# Neural-network predictions for materials that may not exist (not calculations)

Formula & Functional & Remark & Ideal work of separation [J m-2] \\
\hline
R-3c AlF3(0001)/P3_121 GaAsO4(0001) interface & ML-r2SCAN+rVV10 & this method failed a lab check & 1.59 \\
Fm-3m NaCl(100) on Pnma GdGaO3(100), fit 2 & ML-r2SCAN+rVV10 & this method failed a lab check & 0.57 \\
Pnma IrSi(011) on C2/m AlWO4(20-1) & ML-r2SCAN+rVV10 & this method failed a lab check & 1.29 \\
R-3m CdCN2(01-12) on P21/c LaTaO4(100) & ML-r2SCAN+rVV10 & this method failed a lab check & 0.90 \\
P6_3/mmc BaAgSb(10-10)/P2_13 CoSi(100) interface & ML-r2SCAN+rVV10 & this method failed a lab check & 1.36 \\
R32 Ni3S2(21-31)/P6_3mc AlN(11-20) interface & ML-r2SCAN+rVV10 & this method failed a lab check & 1.32 \\
Fm-3m Ag(111)/Im-3 IrP3(100) interface & ML-r2SCAN+rVV10 & this method failed a lab check & 1.66 \\
Pbcn V2C(111)/P4/mbm V3B2(110) interface, fit 3 & ML-r2SCAN+rVV10 & this method failed a lab check & 5.61 \\
P4/nmm BaHI(001)/Fm-3m Rb2PtCl6(100) interface, fit 2 & ML-r2SCAN+rVV10 & this method failed a lab check & 0.14 \\
F-43m SiC(110)/P-3m1 MgBe2N2(0001) interface & ML-r2SCAN+rVV10 & this method failed a lab check & 1.49 \\
Imma Zn2SnO4(010) [spinel (110)]/P6_3/mmc Mg(0001) interface & ML-r2SCAN+rVV10 & this method failed a lab check & 3.25 \\
I4/mmm BaO2(001)/R-3m RbHoS2(10-11) interface & ML-r2SCAN+rVV10 & this method failed a lab check & 0.36 \\